Surrogate-model predictions

[surrogate HSE06] diamond cubic Si (Fd3̄m), palladium–iron defect pair (Pd_Si–Feᵢ) (remark: shallow levels aren't counted): charge-state transition level (0/−) referenced to the VBM = 0.95 eV
[ML-predicted HSE06] m-HfO₂, arsenic–indium defect pair (As_O–In_Hf) (remark: shallow levels aren't counted): charge-state transition level (0/−) referenced to the VBM = 2.67 eV
[ML-HSE06] α-Al₂O₃ (R3̄c), carbon–beryllium defect pair (C_O–Beᵢ) (remark: shallow levels aren't counted): charge-state transition level (5+/4+) referenced to the VBM = 1.35 eV